ML estimates (not calculations)

Crystal	Space group	Method	Result
Ni12GaZn3	P4/mmm	ML-r2SCAN	imaginary relative permittivity (2nk) at 633 nm 21.3
tetragonal HfPt9Cu2 intermetallic	P4/mmm	ML-r2SCAN	product of resistivity and electron mean free path along the least favourable axis 12.0 ×10⁻¹⁶ Ω m²
In2Mo3Se6	P-6m2	ML-r²SCAN+rVV10	interband contribution to ε_2 at 1 eV 9.8
monoclinic calcium actinium platinum oxide (CaAc2PtO6)	P21/c	ML-r2SCAN	estimated hydrostatic deformation potential of the gap (dE_g/dlnV) -3.34 eV
tetragonal Mg3Ru4Pt intermetallic	I4/mmm	ML-r2SCAN	min. plasma freq. 3.19 eV
orthorhombic LaFe4Rh2 intermetallic	Cmmm	ML-r2SCAN	net magnetization 1.340 T
monoclinic Ho6CIn2	P21/c	ML-r²SCAN+rVV10	figure of merit ρ_0λ 47.5 ×10⁻¹⁶ Ω m²
tetragonal Cr3Ru7Zr6 intermetallic	P4/mmm	ML-r2SCAN	maximum atomic magnetic moment μ_max 2.73 Bohr magnetons